Learned estimates of DFT results for known or invented materials:

ML-r²SCAN run on KCuTc2O8 in C2/m finished: mean electron effective mass = 2.1 electron masses
ML-r²SCAN+rVV10 run on ordered AsSbTe1.5Se1.5 in R3m, #160 finished: mean electron effective mass = 0.18 electron masses
ML-r²SCAN+rVV10 run on Re3CsTe4Br2 in P2_1/c, #14 finished: mean electron effective mass = 1.7 electron masses
ML-r²SCAN run on C10H10Cl2O3 in P2_1, #4 finished: mean electron effective mass = 8 electron masses
ML-r²SCAN+U+rVV10 run on VNaRb2OF5 in I4mm, #107 finished: mean electron effective mass = 18 electron masses
ML-r²SCAN run on BaP6N12H4 in Fmm2 finished: mean electron effective mass = 0.9 electron masses
ML-r²SCAN+rVV10 run on Er4Y6Ca5Se10S10 in Cmmm, #65 finished: mean electron effective mass = 0.6 electron masses
ML-r²SCAN run on In5AsP4 in I-4 finished: mean electron effective mass = 0.07 electron masses